Predictions of a model fitted to DFT for materials that may not exist (not simulated directly)

C14H20ClP [P21] by ML-r2SCAN+rVV10 → me* 5 m₀
Al3Tl2As5O20 [I-4] by ML-r²SCAN → me* 0.5 m₀
Bi2Te3 [Pbcn] by ML-r²SCAN → me* 0.25 m₀
Li2LaY2MnN5 [P1] by ML-r²SCAN → me* 2.4 m₀
BeMoO4 [P2/c] by ML-r²SCAN → me* 2.1 m₀
C12O10Cl2Cu2B2 [P21/c] by ML-r2SCAN+rVV10 → me* 14 m₀
KBiP2S6 [P21] by ML-r²SCAN → me* 2.3 m₀
Hf4P7NO28 [P4/mmm] by ML-r²SCAN → me* 11 m₀
Sr3MnO5 [C2] by ML-r2SCAN+U → me* 7 m₀
Fr2KNiBi5S10 [C2/c] by ML-r2SCAN+rVV10 → me* 1.4 m₀
C5H9N5S [Cmcm] by ML-r2SCAN+rVV10 → me* 4 m₀
Rb3CdH5 [I4/mcm] by ML-r²SCAN → me* 0.9 m₀
ZnSiGeAs4 [P-1] by ML-HSE06 with spin-orbit coupling where it matters, over all directions → me* 0.3 m₀
Y2MgZrO6 [P21/c] by ML-r²SCAN → me* 2.3 m₀
C12H21N2NaS [P-1] by ML-r2SCAN+rVV10 → me* 5 m₀
B26H24N2NiO2S4 [P-1] by ML-r2SCAN+rVV10 → me* 13 m₀
Fr2Mg2Zn4S7 [P4mm] by ML-r2SCAN+rVV10 → me* 0.27 m₀
LiSc5Se8 [F-43m] by ML-r²SCAN → me* 0.9 m₀
Ba3Sn2VO9 [P1] by ML-r2SCAN+U → me* 7 m₀
TlInSnBr6 [Cc] by ML-r2SCAN+rVV10 → me* 1.3 m₀
RbHCl2 [P-43m] by ML-r²SCAN → me* 0.4 m₀
Ag2Sc2GeO6 [C2/m] by ML-r²SCAN → me* 0.6 m₀
C12H8ClNO2S2 [P-1] by ML-r2SCAN+rVV10 → me* 6 m₀
Li2Sr2CeS5 [R3] by ML-r²SCAN → me* 42 m₀